{"formula": "monoclinic WO(SO4)2", "sg": "P2_1/c", "xc": "ML-HSE06", "ε_∞": 2.70}
{"formula": "HfAlBO5", "sg": "P-1", "xc": "ML-HSE06", "estimated bandgap [eV]": 6.51}
{"formula": "orthorhombic Cs2NiMnSe4", "sg": "Fddd", "xc": "ML-r²SCAN+rVV10", "Drude plasma frequency [eV]": 1.15}
{"formula": "orthorhombic Fe2O3", "sg": "Cmc2_1", "case": "(110)-oriented surface", "xc": "ML-r²SCAN+U", "surface energy [J/m²]": 0.81}
{"formula": "bcc Mo(110)/cubic Tl2PtCl6(100)", "xc": "ML-r²SCAN+rVV10", "remark": "this method failed a lab check", "separation work [J/m²]": 1.15}
{"formula": "monoclinic KBa7Sc7PoO21", "sg": "Cm", "xc": "ML-r2SCAN", "B_0 [GPa]": 118}
{"formula": "monoclinic CaTi4Sn3O12", "sg": "P2_1/m", "xc": "ML-r2SCAN", "B_0 [GPa]": 61}
{"formula": "orthorhombic HfZrO4", "sg": "Cmmm", "case": "Fe substituting for Hf (Fe_Hf)", "xc": "ML-r²SCAN with HSE06 band edges", "remark": "further charges may be stable", "(0/-) thermodynamic transition level above the valence band edge [eV]": 1.11}
{"formula": "orthorhombic Ba7CoV6O21F4", "sg": "Cmcm", "case": "neutral O-site vacancy (v_O), O-rich growth conditions", "xc": "ML-r²SCAN+U", "E_form [eV]": 4.81}
{"formula": "cubic Al4SbP3", "sg": "P-43m", "case": "Al vacancy (V_Al) diffusion, ion charge: 3, path: the easiest", "xc": "ML-r²SCAN+rVV10 on a learned potential's paths", "activation barrier for hopping [eV]": 1.43}
{"formula": "Ba57Ta15Sb28 metallic glass (at.%)", "xc": "ML-r²SCAN+rVV10", "remark": "a learned potential made the glass", "density ρ [g/cm^3]": 5.61}
{"formula": "neodymium gallium garnet (Nd3Ga5O12)", "xc": "ML-r²SCAN, quasi-harmonic to first order", "r²SCAN orientation-averaged coefficient of linear thermal expansion at 300 K [ppm/K]": 7.2}